Machine-learning estimates, not calculations

Formula; Functional; Work of separation [J/m²]
tetragonal MoB(001)/hexagonal Ti2GaN(10-11); ML-r2SCAN+rVV10; 3.45
P42/mnm V8N(100) on Fm-3m TiN(100); ML-r2SCAN+rVV10; 3.49
rhombohedral CuFeO2(01-12)/trigonal CaMg2N2(0001); ML-r2SCAN+rVV10; 1.39
trigonal Mg4Nb2O9(0001)/tetragonal ZrO2(001); ML-r2SCAN+rVV10; 1.22